Surrogate-model predictions

crystal, method, remark, work of separation [J/m²]
P63/mmc Dy(10-10) on I4/mcm RbN3(112), ML-estimated r²SCAN+rVV10, this method failed a lab check: work of separation, 1.34
Immm Li2PdO2(011)/Pmc2_1 InGaN2(010) [wurtzite (10-10)] stack, ML-estimated r²SCAN+rVV10, -, 1.06
Mo-terminated MoB2(0001) (rhombohedral MoB2 structure)/Al(111) interface, ML-estimated r²SCAN+rVV10, "this method has passed no lab check, and failed one on pairs that react", 4.06
P6_3/mmc Tb(0001)/R-3c Al2O3(0001) stack, ML-estimated r²SCAN+rVV10, this method failed a lab check: work of separation, 2.27
Fm-3m NaBr(100)/P4/nmm LaCuOS(001) stack, ML-estimated r²SCAN+rVV10, -, 0.74
Pm-3m LaZn(110)/R-3m B(01-12) stack, ML-estimated r²SCAN+rVV10, this method failed a lab check: work of separation, 3.27
P6/mmm YGa2(11-20)/P6/mmm NbB2(0001) stack, ML-estimated r²SCAN+rVV10, -, 3.76
MoB2(10−14) (rhombohedral MoB2 structure)/CuZn(110) interface, ML-estimated r²SCAN+rVV10, "this method has passed no lab check, and failed one on pairs that react", 2.9
P6/mmm NbB2(10-11) on Pnma PtGe(001), ML-estimated r²SCAN+rVV10, -, 2.29
LaGaO3(120) (orthorhombic perovskite structure)/CuZn(110) interface, ML-estimated r²SCAN+rVV10, this method failed a lab check: a work of adhesion's change between two substrates, 1.15
P-3m1 Ta2C(0001)/Fm-3m Al(111) stack, ML-estimated r²SCAN+rVV10, -, 4.05
P-42_1c Pd4Se(100)/Pm-3m KZnF3(110) stack, ML-estimated r²SCAN+rVV10, this method failed a lab check: work of separation, 0.63
Cmcm ScSi(010)/F-43m GaAs(110) stack, ML-estimated r²SCAN+rVV10, this method failed a lab check: work of separation, 1.45
P6_3/mmc Hf2S(0001)/P6_3/mmc K3Bi(10-10) stack, ML-estimated r²SCAN+rVV10, this method failed a lab check: work of separation, 0.86
Ibam Ba2ZnAs2(010)/I-42d AgGaTe2(101) stack, ML-estimated r²SCAN+rVV10, -, 0.74
I4/mcm CuAl2(110)/P6_222 NbSi2(0001) stack, ML-estimated r²SCAN+rVV10, -, 3.24
F-43m InAs(111)A/Fm-3m PbS(111) stack, ML-estimated r²SCAN+rVV10, -, 0.56
Pm-3m TmTl(100)/Pm-3m TbMg(100) stack, ML-estimated r²SCAN+rVV10, -, 3.13
I41/amd ZrSiO4(110) on R3c LiNbO3(11-20), ML-estimated r²SCAN+rVV10, -, 1.45
P21212 Pd7Se4(010) on C2/c Ta2O5(100), ML-estimated r²SCAN+rVV10, this method failed a lab check: work of separation, 0.73
P6_3/mmc Ti2AlC(0001)/R-3m KNdTe2(10-11) stack, ML-estimated r²SCAN+rVV10, this method failed a lab check: work of separation, 1.31
Ta2C(0001) (anti-CdI2 structure)/Sr(111) interface, ML-estimated r²SCAN+rVV10, "this method has passed no lab check, and failed one on pairs that react", 2.04
Fm-3m CoSi2(111)/R-3m RbTbSe2(0001) stack, ML-estimated r²SCAN+rVV10, this method failed a lab check: work of separation, 0.41
P2_1/c Co2Al9(001)/F-43m TiNiSn(110) stack, ML-estimated r²SCAN+rVV10, this method failed a lab check: work of separation, 3.08